{"compound": "La24TiGa2Sb", "space_group": "C2/m, No. 12", "method": "ML-r2SCAN", "elastic modulus c13 [GPa]": 17}
{"compound": "Cr4Ni7Zn", "space_group": "P4mm", "method": "ML-r2SCAN", "site magnetic moment (max.) [μ_B]": 2.73}
{"compound": "Ag4CdSi2Te7", "space_group": "Cc", "method": "ML-r2SCAN", "cohesive energy (E_coh) [eV per atom]": 2.85}
{"compound": "LaCu2Al", "space_group": "P4/mmm, No. 123", "method": "ML-r2SCAN", "unscreened free-carrier plasma energy ħω_p [eV]": 4.88}
{"compound": "amorphous Zr0.76La0.14Al0.1O1.88", "method": "ML-r²SCAN+rVV10", "remark": "a learned potential made the glass", "mean coordination of the cations": 6.41}
{"compound": "In0.3125Ga0.6875As/Al0.375Ga0.625As0.5625P0.4375 on GaAs(001)", "method": "ML-HSE06+SOC", "estimated band gap of the second layer [eV]": 1.86}
{"compound": "K2BaCl4", "space_group": "I4/mmm, No. 139", "method": "ML-r²SCAN+SOC", "valence-band spin-splitting energy [meV]": 0.00}
{"compound": "MnPd(110)/Al(111) interface, fit 3", "method": "ML-r²SCAN+rVV10", "work function of the film minus that of the substrate [eV]": 0.15}
{"compound": "In3Al4", "space_group": "Immm, No. 71", "method": "ML-r²SCAN+rVV10", "cohesive energy (E_coh) [eV per atom]": 3.12}
{"compound": "NaDyNiWO6", "space_group": "P21, No. 4", "method": "ML-r²SCAN+U", "remark": "4f levels left out", "estimated electronic band gap Eg with SOC included [eV]": 3.37}
{"compound": "NbWCo2", "space_group": "P-3, No. 147", "method": "ML-r2SCAN", "elastic modulus c12 [GPa]": 173}
{"compound": "Au4SnIn2As", "space_group": "I4/mmm, No. 139", "method": "ML-r²SCAN+rVV10", "Im ε_inter at ħω = 3 eV": 6.48}